Q: What does ML-r²SCAN+rVV10 with HSE06 band edges give for Cu$_{2}$HgSiSe$_{4}$(010) deposited on RbHoSe$_{2}$(10$\bar{1}$4) (remark: 4f levels left out)?
A: The valence band offset (Cu$_{2}$HgSiSe$_{4}$ relative to RbHoSe$_{2}$) is -0.06 eV.

Q: What does ML-r²SCAN+D3 give for Te$_{80}$Sb$_{15}$As$_{5}$ glass (remark: a learned potential made the glass)?
A: The estimated gap without tail states is 0.85 eV.